Estimated by a model fitted to DFT

At the estimated HSE06 level, the Ni_i defect immediately neighbouring a vacant O site in ferroelectric orthorhombic HfO2 shows a neutral-state association energy of 1.05 eV. According to ML-estimated HSE06, an O interstitial beside N at an O site in β-Ga2O3 has a binding energy, neutral complex from neutral partners of 0.65 eV. According to estimated HSE06, Te substituting for O with an interstitial Cr atom as its nearest neighbour in wurtzite BeO has a binding energy (positive if they attract) (Te_O(0) + Cr_i(-1) → Te_O–Cr_i(-1)) of 1.32 eV. At the ML-estimated r2SCAN level, B migration by the interstitial mechanism in C in Fd-3m (diamond-cubic, charge +3) shows a diffusion barrier of 1.2 eV. According to surrogate HSE06, the 1NN complex of Sn on the W sublattice with one Ba atom in place of a host W atom in bulk 2H-WSe2 has a pair binding energy at total charge -2 of 0.55 eV. According to ML-estimated HSE06, P on O's site next to interstitial vanadium (V, which isn't a vacancy) in HfSiO4 in I41/amd has an E_bind for P(O)[0] + vanadium(i)[2+] → (P(O)–vanadium(i))[2+] (energy cost of separating the pair) of 2.19 eV. According to ML-HSE06, a nearest-neighbor pair of Na at an Al site and a C_N substitution in wurtzite AlN in P63mc has an equilibrium binding energy at mid-gap of -0.42 eV. At the ML-predicted HSE06 level, a complex of C replacing a S atom and substitutional In on the Mo sublattice in bulk 2H-MoS2 shows a charge-neutral pair binding energy of 0.46 eV.